Surrogate-model predictions for known or invented materials (not simulated directly)

Calculations on the (0001) surface of RbAs4O6(N3) (space group P6/mmm) (from the bulk band edges) with ML-hybrid DFT (HSE06) yield an IP of 5.22 eV.
With ML-hybrid DFT (HSE06), we obtain for BeSb₂Si(110) surface (space group I-42d, tetragonal) (from the bulk band edges) an IP of 4.96 eV.
Calculations on the (312) surface of Li4Re4Tc4S9O9 (space group C2/c) (from the bulk band edges) with ML-DFT (r2SCAN) yield an IP of 4.95 eV.
Calculations on AlNO₂Sr₂(310) surface (space group Cmc2₁, orthorhombic) (from the bulk band edges) with ML-hybrid DFT (HSE06) yield an IP of 3.46 eV.
With ML-hybrid DFT (HSE06), we obtain for Hg₃Rb₂Sc₆Se₁₅(102) surface (space group P2₁, monoclinic) (from the bulk band edges) an IP of 5.46 eV.
With ML-DFT (r2SCAN), we obtain for the (10-1) surface of Ca5P8 (space group C2/m) (from the bulk band edges) an IP of 4.43 eV.
With ML-DFT (r2SCAN), we obtain for a (001)-oriented surface of sodium aluminium hydride (NaAlH₄) (space group Imma, orthorhombic) (from the bulk band edges) an IP of 6.39 eV.
Calculations on a (311)-oriented surface of cadmium orthogermanate (Cd₂GeO₄) (space group F-43m, cubic) (from the bulk band edges) with ML-DFT (r2SCAN) yield an IP of 6.97 eV.
With ML-hybrid DFT (HSE06), we obtain for KMoO₄Rb(001) surface (space group C2/m, monoclinic) (from the bulk band edges) an IP of 7.60 eV.
With ML-hybrid DFT (HSE06), we obtain for the (112) surface of BaMg2Te6H6 (space group P-4) (from the bulk band edges) an IP of 5.58 eV.
Calculations on Al₂Te₅(20-1) surface (space group C2/m, monoclinic) (from the bulk band edges) with ML-hybrid DFT (HSE06) yield an IP of 5.13 eV.
With ML-hybrid DFT (HSE06), we obtain for As₆BaO₂₄Th₄(111) surface (space group C2, monoclinic) (from the bulk band edges) an IP of 8.20 eV.
Calculations on Ce₂Se₄Sn(40-1) surface (space group C2/m, monoclinic) (from the bulk band edges) with ML-hybrid DFT (HSE06) yield an IP of 4.96 eV.
With ML-hybrid DFT (HSE06), we obtain for CoInSe₃(010) surface (space group Pnma, orthorhombic) (from the bulk band edges) an IP of 5.87 eV.
With ML-r²SCAN+rVV10, we obtain for the (110) surface of Ca2MgBi2 (space group Cmc21) (from the bulk band edges) an IP of 3.46 eV.
Calculations on ordered BeTe₀.₂₅Se₀.₇₅(134) surface (space group Pmm2, orthorhombic) (from the bulk band edges) with ML-hybrid DFT (HSE06) yield an IP of 5.88 eV.
With ML-hybrid DFT (HSE06), we obtain for CaO₂Zn(11-20) surface (space group R-3m, rhombohedral) (from the bulk band edges) an IP of 5.29 eV.
Calculations on a (001)-oriented surface of lead sulphide (PbS) (space group Cmcm, orthorhombic) (from the bulk band edges) with ML-hybrid DFT (HSE06) yield an IP of 5.15 eV.
Calculations on P₄SZn₃(010) surface (space group Pna2₁, orthorhombic) (from the bulk band edges) with ML-hybrid DFT (HSE06) yield an IP of 5.53 eV.
Calculations on Ho₂NiO₁₄S₂Te₂(010) surface (space group P-1, triclinic) (from the bulk band edges) with ML-DFT (r2SCAN) (remark: 4f levels left out) yield an IP of 7.19 eV.
Calculations on Ca₂S₃Zn(010) surface (space group Cc, monoclinic) (from the bulk band edges) with ML-DFT (r2SCAN) yield an IP of 5.34 eV.
Calculations on AsO₆ScSr₂(001) surface (space group Pmna, orthorhombic) (from the bulk band edges) with ML-DFT (r2SCAN) yield an IP of 5.16 eV.
Calculations on ClF₁₂Tc₂(100) surface (space group P-1, triclinic) (from the bulk band edges) with ML-r²SCAN+rVV10 yield an IP of 8.53 eV.
With ML-hybrid DFT (HSE06), we obtain for BaGe₃O₇Sc(0001) surface (space group R-3, rhombohedral) (from the bulk band edges) an IP of 4.73 eV.